LaCrB4 in Pbam by ML-r²SCAN → modulus of elasticity in shear 175 GPa